Machine-learning estimates, not calculations

monoclinic HfO2 (#14), selenium-aluminum pair (Se_O–Al_Hf)
functional: surrogate HSE06 hybrid DFT
remark: shallow levels aren't counted
transition level ε(5+/3+) measured from the VBM: 0.95 eV

α-Al2O3 (R-3c), N on O's site next to Sr on Al's site
functional: ML-HSE06 hybrid DFT
remark: shallow levels aren't counted
transition level ε(0/-) measured from the VBM: 2.59 eV

alpha-quartz SiO2 (#154), lithium-beryllium pair (Li_i–Be_i)
functional: ML-predicted HSE06 hybrid DFT
pair binding energy (energy cost of separating the pair) for Be_i^{×} + Li_i^{•} -> (Be_i–Li_i)^{•}: 0.66 eV

bixbyite In2O3, silicon-bromine pair (Si_O–Br_O)
functional: estimated HSE06 hybrid DFT
pair binding energy (energy cost of separating the pair) for Fermi level in the middle of the gap: -0.75 eV